rhombohedral Tl<sub>2</sub>HgCoF<sub>6</sub> [No. 166] by ML-r²SCAN+U -> electron effective mass 0.69 mₑ
triclinic Pr<sub>2</sub>CuZrO<sub>6</sub> [No. 2] by ML-DFT-r2SCAN -> electron effective mass 4.1 mₑ
In<sub>0.5</sub>Al<sub>0.5</sub>As<sub>0.625</sub>P<sub>0.375</sub>/GaSb, coherently strained to (110)-oriented InAs<sub>0.9375</sub>Sb<sub>0.0625</sub> by ML-HSE06 with spin–orbit coupling (remark: this method failed a lab check) -> conduction band offset of the second layer with respect to the first layer 0.47 eV
Ag<sub>3</sub>Sn(100) [Pmmn] on GeTe(11-20) [R3m] by ML-r²SCAN+rVV10 (remark: this method failed a lab check) -> work of separation (WoS) 0.79 J/m²
Ho<sub>2</sub>O<sub>2</sub>Se(0001) [P-3m1] on a Si<sub>2</sub>CN<sub>4</sub>(100) [Aea2] substrate, lattice match 2 by ML-r²SCAN+rVV10 with HSE06 band edges (remark: 4f levels left out) -> valence band offset of the film with respect to the substrate 1.25 eV
orthorhombic Cs<sub>3</sub>As<sub>2</sub>Cl<sub>9</sub> [No. 62] by ML-r²SCAN+rVV10 -> m<sub>h</sub> 1.62 mₑ
tetragonal V<sub>2</sub>CoB<sub>2</sub> [No. 127] by ML-DFT-r2SCAN -> bulk modulus B 275 GPa
hexagonal PrHg<sub>2</sub> [No. 191], paired Hg-on-Pr and Pr-on-Hg antisites, charge: 0 by ML-DFT-r2SCAN -> total energy change on exchanging the positions of two nearby atoms 2.47 eV
cubic PbB<sub>3</sub>Te<sub>4</sub> [No. 221], (110)-oriented surface by an ML model of the study of adsorption in HSE06 (starting from r²SCAN's structures) -> E<sub>ads</sub> of OH (HSE06) -0.26 eV
Ca3Ti(BO3)3 [P23], at 300 K by ML-r²SCAN+U -> lattice thermal conductivity without isotope scattering 1.57 W m-1 K-1
Au in Cu at 700 K by ML-DFT-r2SCAN -> ΔG<sub>seg</sub> at grain boundaries -0.32 eV
AlAs(100) [F-43m] on HfSiO<sub>4</sub>(110) [I4<sub>1</sub>/amd] by ML-r²SCAN+rVV10 (remark: this method failed a lab check) -> work of separation (WoS) 0.85 J/m²